Estimated by a model fitted to DFT

ML-predicted HSE06 hybrid DFT predicts that Ba on Hf's site next to interstitial vanadium (V, which isn't a vacancy) in monoclinic HfO2 (P21/c) has a binding energy (positive if they attract) (Fermi level at the conduction band's bottom) of -0.13 eV.
ML-predicted HSE06 hybrid DFT gives substitutional silicon neighboring substitutional potassium in cubic diamond (C) a binding energy (positive if they attract) (K_C(-3) + Si_C(0) → K_C–Si_C(-3)) of -0.96 eV.
estimated HSE06 hybrid DFT predicts that As on C's site next to O on C's site in 4H-SiC (P63mc) has a binding energy (positive if they attract) (As_C(+1) + O_C(+2) → As_C–O_C(+3)) of -0.77 eV.
estimated HSE06 hybrid DFT predicts that Lu on Si's site next to interstitial H in β-Si3N4 (P63/m) has a binding energy (positive if they attract) (Lu_Si(-1) + H_i(-1) → Lu_Si–H_i(-2)) of -0.15 eV.